ML-r2SCAN on a learned potential's paths predicts that Cu_i diffusion in ordered Ba0.4Sr0.6Cu3Ge in P4/nmm (path: the easiest) has an activation barrier for hopping of 0.39 eV.
ML-r2SCAN on a learned potential's paths predicts that Ca diffusion via vacancies in CaPt in Pm-3m (path: the easiest) has an activation barrier for hopping of 0.74 eV.
ML-HSE06 on a learned potential's paths predicts that O diffusion via vacancies in Sr2ZrVO6 in P-1 (ion charge: -2, path: the easiest) has an activation barrier for hopping of 0.53 eV.
ML-r2SCAN on a learned potential's paths gives Ru diffusion via vacancies in Ca2RuO4 in P21/c (path: the easiest) an activation barrier for hopping of 2.17 eV.